cubic GaAs (110)/monoclinic HfSe3 (001) interface by ML-r²SCAN+rVV10 with HSE06 band edges → valence band offset ΔE_v (positive if lower in HfSe3) 0.54 eV
Al (111)–ML phosphorene interface by ML-r²SCAN+rVV10 with HSE06 band edges (remark: this method failed a lab check) → n-type barrier height 0.41 eV
amorphous Ta14Si11.2La5.9Al3.8O51.4N13.7 by ML-HSE06 hybrid DFT (remark: a learned potential made the glass) → predicted bandgap energy with band tails included 3.92 eV
cubic HfO2 (111) with a L21 Co2FeGa (100) overlayer by ML-r²SCAN+rVV10 (remark: this method failed a lab check) → work of interfacial separation 1.76 J/m^2
ZrO2 (101) (tetragonal zirconia type) covered by Cu (001) by ML-r²SCAN+rVV10 (remark: this method failed a lab check) → work of separation (WoS) 1.05 J/m^2
rhombohedral RbLaSe2 (10-14) with a rock-salt LiF (100) overlayer by ML-r²SCAN+rVV10 (remark: this method failed a lab check) → work of interfacial separation 0.31 J/m^2
Ir12La3Zr [No. 123] by ML-r2SCAN meta-GGA → predicted E_gap 0.00 eV
Ca6Nb3Ga2N4 [P-3m1] by ML-HSE06 hybrid DFT → predicted E_gap 0.00 eV